| crystal | symmetry | case | method | work function [eV] |
|---|---|---|---|---|
| Pd5Te3 | Pmmn | (010) surface | ML-r²SCAN | 4.7 |
| SrAu2ZnSi | I-4m2 | (001) surface | ML-r²SCAN | 2.3 |
| orthorhombic ThAu3 | No. 59 | (0 1 0) facet | ML-r²SCAN | 4.3 |
| tetragonal Ni2AgSn2 | No. 141 | (1 0 3) facet | ML-r²SCAN | 4.4 |
| orthorhombic Co2PdP | No. 63 | (0 2 1) facet | ML-r²SCAN | 4.6 |
| La5TcSn2 | Pnma | (001) surface | ML-r²SCAN | 2.6 |
| Au5Mo | Cmmm | (101) surface | ML-r²SCAN | 5.0 |
| hexagonal Fe3Al2Si | No. 194 | (10-12) facet | ML-r2SCAN+rVV10 | 4.2 |
| monoclinic ZrPdSi | No. 11 | (0 1 0) facet | ML-r²SCAN | 4.2 |
| tetragonal La6ZnN2 | No. 139 | (1 1 2) facet | ML-r2SCAN+rVV10 | 2.7 |
| tetragonal ZrCuGe | No. 139 | (1 1 2) facet | ML-GGA-PBEsol | 4.5 |
| orthorhombic TmAlGe2 | No. 63 | (0 1 0) facet | ML-r²SCAN | 4.7 |
| Mn2As | Pm | (203) surface | ML-r2SCAN+rVV10 | 4.2 |
| tetragonal Mg2PdCu | No. 123 | (0 0 1) facet | ML-r²SCAN | 3.8 |
| monoclinic Sr8Au2Zn | No. 12 | (0 0 1) facet | ML-r²SCAN | 2.6 |
| tetragonal BaSrLa2Ir | No. 123 | (1 1 3) facet | ML-r²SCAN | 2.5 |